Estimated by a model fitted to DFT

diamond-cubic Ge, Zn–Li complex (Zn_{Ge}–Li_{i})
functional: ML-predicted hybrid DFT (HSE06)
binding energy (neutral defects, positive if bound): 1.46 eV

theta-Al2O3 (#12), S–Si complex (SO–SiAl)
functional: estimated hybrid DFT (HSE06)
binding energy ((S_{O}–Si_{Al})⁻ formed from S_{O}⁰ + Si_{Al}⁻, positive if bound): 0.75 eV

HfSiO4 (I41/amd), Al on Si's site next to a vacancy of Hf
functional: estimated hybrid DFT (HSE06)
binding energy ((Al_{Si}–V_{Hf})⁻ formed from Al_{Si}⁻ + V_{Hf}⁰, positive if bound): 0.43 eV

wurtzite AlN, As–B complex (AsN–BAl)
functional: estimated hybrid DFT (HSE06)
binding energy (neutral defects, positive if bound): 1.19 eV

monoclinic ZrO2, Ti–Co complex (Ti_{Zr}–Co_{i})
functional: ML-predicted hybrid DFT (HSE06)
binding energy (neutral defects, positive if bound): 0.9 eV

rhombohedral perovskite LaAlO3, Li–Sr complex (LiLa–SrLa)
functional: ML-hybrid DFT (HSE06)
binding energy ((Li_{La}–Sr_{La})⁺ formed from Li_{La}⁺ + Sr_{La}⁰, positive if bound): 0.75 eV

C (Fd-3m), N on C's site next to interstitial F
functional: surrogate hybrid DFT (HSE06)
binding energy ((N_{C}–F_{i})⁻ formed from N_{C}⁰ + F_{i}⁻, positive if bound): 1.06 eV

m-HfO2, As–vacancy complex (AsO–VHf)
functional: surrogate hybrid DFT (HSE06)
binding energy (neutral defects, positive if bound): 7.01 eV

HfZrO4 (#7), Fe–H complex (Fe_{i}–H_{i}), chemically ordered alloy
functional: ML-estimated hybrid DFT (HSE06)
binding energy ((Fe_{i}–H_{i})⁵⁺ formed from Fe_{i}⁴⁺ + H_{i}⁺, positive if bound): -0.41 eV

cubic GaSb, O–Co complex (O_{Sb}–Co_{i})
functional: ML-hybrid DFT (HSE06)
binding energy (neutral defects, positive if bound): 1.17 eV

Cu2O (#224), F–Lu complex (FO–LuCu)
functional: ML-predicted hybrid DFT (HSE06)
binding energy ((F_{O}–Lu_{Cu})⁺ formed from F_{O}⁻ + Lu_{Cu}²⁺, positive if bound): 1.77 eV

fluorite CaF2, N–F complex (N_{F}–F_{i})
functional: ML-predicted hybrid DFT (HSE06)
binding energy (Fermi level in the middle of the gap, positive if bound): 0.12 eV

α-quartz GeO2 (#152), P–S complex (PGe–SO)
functional: ML-predicted hybrid DFT (HSE06)
binding energy ((P_{Ge}–S_{O})⁺ formed from P_{Ge}⁺ + S_{O}⁰, positive if bound): -0.08 eV

4H-SiC (P63mc), Be on Si's site next to interstitial Li
functional: surrogate hybrid DFT (HSE06)
binding energy ((Be_{Si}–Li_{i})⁻ formed from Be_{Si}²⁻ + Li_{i}⁺, positive if bound): 2.1 eV

quartz (SiO2) (#154), B–N complex (B_{Si}–N_{i})
functional: surrogate hybrid DFT (HSE06)
binding energy (Fermi level in the middle of the gap, positive if bound): 1.47 eV

2H-WSe2, B–K complex (BW–KW)
functional: estimated hybrid DFT (HSE06)
binding energy (Fermi level in the middle of the gap, positive if bound): 1.47 eV

MgO (#225), C–Sc complex (CO–ScMg)
functional: ML-predicted hybrid DFT (HSE06)
binding energy (Fermi level at the valence band maximum, positive if bound): -2.78 eV

CuAu-type InGaAs2, Hf–Co complex (Hf_{Ga}–Co_{i}), chemically ordered alloy
functional: estimated hybrid DFT (HSE06)
binding energy (neutral defects, positive if bound): -0.19 eV

beta-Ga2O3 (#12), In–Be complex (In_{Ga}–Be_{i})
functional: ML-hybrid DFT (HSE06)
binding energy ((In_{Ga}–Be_{i})⁰ formed from In_{Ga}⁰ + Be_{i}⁰, positive if bound): 0.19 eV

beta-Si3N4 (#176), complex formed by Mg replacing Si and vanadium in an interstitial position
functional: ML-estimated hybrid DFT (HSE06)
binding energy ((Mg_{Si}–vanadium_{i})⁺ formed from Mg_{Si}⁻ + vanadium_{i}²⁺, positive if bound): 2.39 eV

zinc-blende GaP (#216), B–Sn complex (BGa–SnGa)
functional: estimated hybrid DFT (HSE06)
binding energy (Fermi level at the valence band maximum, positive if bound): 0.06 eV

2H-MoS2 (P63/mmc), Nb on Mo's site next to interstitial F
functional: surrogate hybrid DFT (HSE06)
binding energy (Fermi level at the conduction band minimum, positive if bound): -0.34 eV

InGaZnO4 (P2/m), Y on In's site next to interstitial Be, an ordered alloy
functional: estimated hybrid DFT (HSE06)
binding energy ((Y_{In}–Be_{i})²⁺ formed from Y_{In}⁰ + Be_{i}²⁺, positive if bound): 0.16 eV

cubic Sc2O3 (#206), Al–vacancy complex (AlSc–VSc)
functional: ML-predicted hybrid DFT (HSE06)
binding energy ((Al_{Sc}–V_{Sc})³⁻ formed from Al_{Sc}⁰ + V_{Sc}³⁻, positive if bound): 0.38 eV